# A fitted model's guesses for materials that may not exist

- VCu₆SnTe₅Pt [Cm]: ML-r2SCAN Drude plasma energy ħΩ_p 1.9 eV
- a-ZrO₂–Bi₂O₃–TiO₂ (51.2 mol% ZrO₂, 25 mol% Bi₂O₃, 23.8 mol% TiO₂): ML-r²SCAN+rVV10 (remark: a learned potential made the glass) elastic modulus (E) 86 GPa
- a-HfO₂–Sc₂O₃ (68.4 mol% HfO₂, 31.6 mol% Sc₂O₃): ML-r2SCAN (remark: a learned potential made the glass) ε(0) 20
- amorphous Zr79P10Si11: ML-r2SCAN (remark: a learned potential made the glass) density 6.2 g cm⁻³